Properties predicted by machine learning (not first-principles results).

Within ML-r2SCAN, Co<sub>36</sub>Y<sub>2</sub>Gd<sub>9</sub>GeB<sub>12</sub> (No. 123) is found to have a modulus of rigidity (G) of 84 GPa.
Within ML-r2SCAN with hybrid band edges, the amorphous InErO<sub>3</sub>/GaN interface (remark: a learned potential made the glass; this method failed a lab check; 4f levels left out) is found to have a conduction band offset (CBO, InErO<sub>3</sub> relative to GaN) of -0.57 eV.
Within ML-r2SCAN+rVV10, Co<sub>3</sub>Se<sub>8</sub>S<sub>16</sub> (No. 5) is found to have a B<sub>0</sub> of 21.1 GPa.
ordered Sn<sub>0.4</sub>Ge<sub>0.6</sub>O (No. 156) was studied in ML-r2SCAN, where its B<sub>0</sub> equals 24.9 GPa.
a-Si<sub>0.78</sub>Sc<sub>0.22</sub>O<sub>1.03</sub>N<sub>0.58</sub> was studied in ML-r2SCAN (remark: a learned potential made the glass), where its formation energy per atom equals -2.32 eV atom⁻¹.
Within ML-r2SCAN+rVV10, a-Zr<sub>4</sub>Sb<sub>23</sub>S<sub>73</sub> (at.%) (remark: a learned potential made the glass) is found to have a formation energy per atom of -0.15 eV atom⁻¹.
AlLiNaRbBr<sub>6</sub> (No. 148) was studied in ML-HSE06, where its estimated bandgap equals 4.97 eV.
Within ML-r2SCAN, the (010) surface of ScInTe3 (Cmc21) is found to have a surface energy per unit area of 0.04 J m-2.